Q: What does ML-r2SCAN+rVV10 shifted to the HSE06 gap give for C4O2SeF4 in C2/c?
A: The optical birefringence (λ → ∞) is 0.42.

Task: estimate the ML-r2SCAN+rVV10 result for P43212 ZnP2(001) on F-43m CdSe(110).
Answer: d_min (film–substrate) 2.45 Å

Q: What does ML-r2SCAN, of the electrons alone, at long wavelengths give for Sn2C5 in No. 33?
A: The n is 2.83.

Q: What does ML-r2SCAN+U give for SrMn(AsO4)2 in No. 147 (temperature: 300 K)?
A: The thermal-conductivity-weighted median phonon lifetime is 0.85 ps.

Q: What does ML-r2SCAN give for Ag6B2Mo4Pt in I-43m?
A: The optical reflectivity R at 450 nm is 56.4 %.

Q: What does ML-r2SCAN give for BaSrLaBiO6 in No. 2?
A: The phonon contribution to the static permittivity is 17.6.

Task: estimate the ML-r2SCAN+rVV10 result for Sb2H15C11SeN3 in P-1.
Answer: estimated minimum direct energy gap 2.47 eV

Q: What does ML-r2SCAN+U give for BaSrBiYO6 in No. 216?
A: The rate of change of the band gap with pressure is 68 meV/GPa.

Q: What does ML-r2SCAN+rVV10 shifted to the HSE06 gap give for ordered Cs2AuBr0.75Cl0.25 in No. 99?
A: The RI (long-wavelength limit) is 1.91.

Q: What does ML-DD-r2SCANH with spin-orbit coupling give for ZnGa2GeN4 in No. 7?
A: The lowest direct band-to-band transition energy minus band gap in DD-r2SCANH is 0.000 eV.

Q: What does ML-r2SCAN give for BaPdZnTi2 in No. 123?
A: The average acoustic velocity is 2.46 km/s.

Task: estimate the ML-r2SCAN result for Ti6In5Bi in No. 71.
Answer: dip reflectance 43.0 %

Task: estimate the ML-r2SCAN result for Sr2Y2Zn in No. 15.
Answer: interband ε2 at 1.5 eV 19.1

Q: What does ML-r2SCAN with HSE06's shift give for melt-quenched amorphous AlBOx (Al:B = 86:14) (remark: a learned potential made the glass; this method failed a lab check)?
A: The refractive index (633 nm) is 1.652.

Task: estimate the ML-r2SCAN+rVV10 result for BaAuPS4 in I-4.
Answer: estimated dE_g/d ln V 2.01 eV

Task: estimate the ML-r2SCAN result for ordered HfMnFeGa0.5Al0.5 in No. 115.
Answer: electron spin polarisation at εF -9 %

Q: What does ML-r2SCAN give for BaSr3ZnO9 in No. 15 (temperature: 300 K)?
A: The lattice thermal conductivity at a crystallite size of 100 nm is 1.61 W/mK.

Task: estimate the ML-r2SCAN result for Ti6RhPd in No. 65.
Answer: solar absorptance of an opaque sample 37.5 %

Q: What does ML-r2SCAN give for Li8Al16Pd21Au3 in No. 2?
A: The luminous transmittance T_lum for a 10 nm thin film is 44.5 %.

Q: What does ML-r2SCAN give for NiBi2PtO6 in R3?
A: The Fröhlich electron-phonon coupling parameter for holes is 2.69.

Q: What does ML-r2SCAN give for NiGeSn4 in P4/mmm?
A: The shear wave velocity is 1.81 km/s.

Q: What does ML-r2SCAN give for Nb6Sb3As3Ir4 in P63/mmc?
A: The smallest principal value of unscreened ħω_p is 1.92 eV.

Q: What does ML-r2SCAN+U give for CaSO4 in No. 63 (temperature: 300 K)?
A: The phonon frequency at which cumulative κ_lat reaches 90% of the total is 185 cm⁻¹.

Q: What does ML-r2SCAN give for Cu2IrGa in F-43m?
A: The absorptive part ε2 of the complex permittivity for 633 nm light is 15.7.

Task: estimate the ML-r2SCAN+rVV10 with HSE06 band edges result for F-43m AlP(100) on Fm-3m Rb2O(100).
Answer: conduction band offset of AlP with respect to Rb2O -1.71 eV

Q: What does ML-HSE06 give for Cs2InPu3O12 in C2/m?
A: The Δn is 0.216.

Q: What does ML-r2SCAN+rVV10 and HSE06 give for NaIrSe2 in No. 227?
A: The intensity of the strongest infrared line is 93 km/mol.

Q: What does ML-r2SCAN give for a neutral Sb vacancy in La2Tb2Ni16Sb2As7 in Cm (Sb-rich)?
A: The unrelaxed defect formation energy is 2.35 eV.

Q: What does ML-r2SCAN give for PdSiS in No. 29?
A: The electron effective mass mn* (density of states) is 0.49 m₀.

Q: What does ML-r2SCAN give for MnHf2S5 in No. 15 (temperature: 300 K)?
A: The κL is 2.19 W/mK.

Task: estimate the ML-r2SCAN result for K2In2SnO6 in C2/m.
Answer: electron m* (∥ c) 0.42 m₀

Task: estimate the ML-r2SCAN+rVV10 result for La2TiO5(001) deposited on Sr4As2O(001).
Answer: interface dipole Δ -0.79 eV